Approximate values from a learned model for real and hypothetical materials (not simulated directly).

| Formula | Space group | Case | Theory | Remark | Result |
|---|---|---|---|---|---|
| amorphous silicon aluminum yttrium oxide (Si₀.₆₉Al₀.₂₂Y₀.₀₉O₁.₈₄₅) | - | - | an ML model of a learned potential | - | mass per unit volume 2.54 g/cm³ |
| Ba2SrCa3Ti6O18 | P-1 | (001) surface | ML-r2SCAN+rVV10 | - | surface energy γ 1.00 J/m^2 |
| PbF₂(110) (Fm3̄m)/NbFeSb(110) (F4̄3m) heterojunction | - | - | ML-r2SCAN+rVV10 with HSE06 band edges | - | valence band offset (film relative to the substrate) -3.25 eV |
| Nb-doped Al at 800 K | - | - | ML-DFT (r2SCAN) | - | Gibbs energy of GB segregation -0.36 eV |
| Al1 F10 Fr2 La1 Pd1 | Pnma | 300 K | ML-DFT (r2SCAN) | - | isotopically pure lattice thermal conductivity 0.69 W m-1 K-1 |
| amorphous Si87Bi13 oxide | - | - | ML-r2SCAN+rVV10 | a learned potential made the glass | density (d) 3.02 g/cm³ |
| Cs1 Cu1 F6 Rh1 | P4/nmm | - | ML-r2SCAN+U | - | formation enthalpy -2.17 eV per atom |
| TiFe–4H-SiC(0001) interface | - | - | ML-DFT (r2SCAN) | - | interface energy per unit area 2.12 J/m^2 |
| Fe1 Li3 N2 O6 | C2/m | - | ML-hybrid DFT (HSE06) | - | estimated energy band gap 2.80 eV |
| Ba2 Mg1 N3 Sm1 | P1̄ | Se substitutional on N | ML-DD-RSH-CAM | further charges may be stable; 4f levels left out | transition level ε(0/+) measured from the VBM 1.96 eV |
| AlWO₄(201̄) (C2/m) with an AlAs(110) (F4̄3m) overlayer | - | - | ML-r2SCAN+rVV10 | this method failed a lab check | work of separation 0.81 J/m^2 |
| Fe1 Ge2 La2 N4 | I4/mmm | (101)-oriented surface | ML-DFT (r2SCAN) | - | work function φ 3.30 eV |
| amorphous aluminum lanthanum magnesium silicon oxide (Al₀.₄₁La₀.₂₄Mg₀.₂₃Si₀.₁₂O₁.₄₄₅) | - | - | ML-DFT (r2SCAN) | a learned potential made the glass | ΔEf -3.22 eV per atom |
| SiO₂/HfO₂ (amorphous, oxide dipole layer with Cs/V = 75/25) | - | - | ML-DFT (r2SCAN) | a learned potential made the glass; this method failed a lab check; the HfO2 is largely crystalline | shift in threshold voltage -1.718 V |
| Co1 Mn1 O5 Y1 | P2₁/c | neutral missing Mn atom, μ_Mn at the Mn-rich limit | ML-DFT (r2SCAN) | - | formation energy E_f 8.96 eV |
| NiSb₂–InAlAs₂(001) interface | - | - | ML-r2SCAN with HSE06 band edges | this method failed a lab check | n-type barrier height 0.71 eV |
| W-doped Al at 700 K | - | - | ML-DFT (r2SCAN) | - | Gibbs energy of GB segregation -0.35 eV |
| amorphous TiSiON (18.2 at.% Ti, 16.2 at.% Si, 59 at.% O and 6.6 at.% N) | - | - | an ML model of a learned potential | - | mass per unit volume 3.18 g/cm³ |
| amorphous C:H (36 at.% H, 2.080 g/cc) | - | - | ML-r2SCAN+rVV10 | a learned potential made the glass | energy of formation 0.23 eV per atom |
| NbPdTe₅ bilayer | - | - | ML-r2SCAN+rVV10 | this method failed a lab check | work of separation 0.357 J/m^2 |
| amorphous SiAlON (34.5 at.% Si, 6.6 at.% Al, 18.8 at.% O and 40 at.% N) | - | - | ML-r2SCAN with HSE06's shift | a learned potential made the glass; this method failed a lab check | estimated Tauc gap energy ET 4.93 eV |
| Au1 S2 Te1 Y4 | P2/m | (011)-oriented surface | ML-DFT (r2SCAN) | - | surface energy γ 0.86 J/m^2 |
| Au1 Sb2 | Pnnm | neutral missing Au atom, μ_Au at the Au-rich limit | ML-DFT (r2SCAN) | - | formation energy E_f 0.92 eV |
| Al2 Mg1 S4 | I4̄ | (100)-oriented surface | ML-DFT (r2SCAN) | - | IP 6.62 eV |
| BaCa2Sn3Te6 | P-3m1 | - | ML-HSE06+D3 | - | estimated energy band gap 1.48 eV |
| Cl1 O6 Zn3 | R3 | - | ML-hybrid DFT (HSE06) | - | estimated energy band gap 2.22 eV |
| SrZrO₃(010) (Pnma)/BaSnO₃(110) (Pm3̄m) heterojunction | - | - | ML-r2SCAN+rVV10 with HSE06 band edges | - | valence band offset (film relative to the substrate) 0.27 eV |
| Sr4PtSi3 | Pmm2 | - | ML-DFT (r2SCAN) | - | modulus of elasticity in shear 25.3 GPa |
| SrIn6Ge | P-3m1 | - | ML-DFT (r2SCAN) | - | formation enthalpy -0.18 eV per atom |
| Ca3 Hg1 O4 | Cmmm | F substitutional on O | ML-hybrid DFT (HSE06) | further charges may be stable | transition level ε(0/+) measured from the VBM 2.52 eV |
| amorphous tantalum aluminum boron silicon oxide (Ta₀.₄₁Al₀.₂₉B₀.₁₉Si₀.₁₁O₁.₉₆₅) | - | - | ML-r2SCAN+rVV10 | a learned potential made the glass | energy of formation -2.96 eV per atom |
| Al5As3S3 | Pmc21 | (100) surface | ML-DFT (r2SCAN) | - | surface energy γ 0.71 J/m^2 |